We study Sn0.3Zn0.7Bi3SbTe7, whose ML-estimated band gap is 0.04 electron-volts.